Neural-network predictions for possibly hypothetical materials (not calculations):

Compound  Space group  Case  Method  Remark  Result
Li4SnH4C5  P2_1  -  ML-HSE  -  predicted band gap 3.0 eV
monolayer InSe on In(101)  -  -  ML-r2SCAN+rVV10 with HSE06 band edges  this method failed a lab check  φBn 0.1 eV
Al0.8125Ga0.1875As0.4375Sb0.5625–InAs heterointerface (substrate: InP(001))  -  -  ML-HSE06 + SOC  this method failed a lab check  conduction band discontinuity ΔEc (positive if higher in InAs) -1.2 eV
In2AgPSe2  I-4m2  interstitial hydrogen atom (H_i)  ML-HSE  further charges may be stable  (+1/0) donor level above the valence band 0.9 eV
Bi3AlSn2Se8  C2/m  Al on Bi's site, in the growth that favours it most  ML-r2SCAN+rVV10 with HSE06 band edges  further charges may be stable  defect formation energy E^f for a mid-gap Fermi level 0.5 eV
AlAs0.375P0.625–In0.25Ga0.75As0.5625P0.4375 heterointerface (substrate: GaAs(001))  -  -  ML-HSE06 + SOC  this method failed a lab check  valence band discontinuity ΔEv (positive if higher in AlAs0.375P0.625) -0.6 eV
a-Tb0.8Ga0.2O1.5 deposited on GaN  -  -  ML-r2SCAN with hybrid band edges  a learned potential made the glass; this method failed a lab check; 4f levels left out  conduction band discontinuity ΔEc (positive if higher in Tb0.8Ga0.2O1.5) 1.2 eV
In0.4375Al0.5625As–GaSb heterointerface (substrate: InP(001))  -  -  ML-HSE06 + SOC  this method failed a lab check  valence band discontinuity ΔEv (positive if higher in In0.4375Al0.5625As) -1.2 eV
Sn3AgBa2  Fmmm  -  ML-r²SCAN  -  plasma frequency 1.3 eV
a-Al2O3 with a RuW overlayer  -  -  ML-r²SCAN  a learned potential made the glass; this method failed a lab check  effective gate work function φm,eff 4.2 eV
Sn2InMg7  I4/mmm  (211)-oriented surface  ML-r²SCAN  -  specific surface energy 0.7 J m-2
indium zinc sulfide (ZnIn2S4)  Fd-3m  (100)-oriented surface, from the bulk band edges  ML-HSE  -  ionization potential 6.9 eV
amorphous Si33Te46Se21  -  -  ML-r2SCAN+rVV10  a learned potential made the glass  Young modulus 15 GPa
monolayer α-In2Se3 (tetrahedral In down)/Ca2N interface  -  -  ML-r2SCAN+rVV10  -  unrelaxed work of separation W_sep 3.1 J m-2
MgSe0.8125Te0.1875–Al0.875Ga0.125As0.9375P0.0625 heterointerface (substrate: In0.4375Ga0.5625P(001))  -  -  ML-HSE06 + SOC  this method failed a lab check  conduction band discontinuity ΔEc (positive if higher in Al0.875Ga0.125As0.9375P0.0625) 0.0 eV
Mo4RuB4  C2/m  neutral Ru vacancy, Ru-rich  ML-r²SCAN  -  energy of formation 1.5 eV
Ba7GdAlZrHf6O24  R3m  -  ML-r²SCAN  -  predicted band gap 4.1 eV
Pm-3m TmTl(110) on P4mm BaTiO3(100)  -  -  ML-r2SCAN+rVV10 with HSE06 band edges  this method failed a lab check; 4f levels left out  φBn 0.1 eV
BiZrHfAs  P-6m2  -  ML-r²SCAN  -  plasma frequency 2.2 eV
W2CTe  P63/mmc  C and Te on each other's sites, charge: 0  ML-r²SCAN  -  energy cost of swapping two nearby atoms 4.0 eV
Ga3InV3Al3O18  P2_1  (100)-oriented surface  ML-r²SCAN  -  ionization potential 7.8 eV
Y3ScC4  P-1  -  ML-r²SCAN  -  enthalpy of formation -0.4 eV per atom
face-centered cubic Al(110)/trigonal Hf2N2S(01-11)  -  -  ML-r2SCAN+rVV10 with HSE06 band edges  this method failed a lab check  φBn 0.2 eV
a-B2O3 deposited on GaP  -  -  ML-r2SCAN with hybrid band edges  a learned potential made the glass; this method failed a lab check  conduction band discontinuity ΔEc (positive if higher in B2O3) 3.8 eV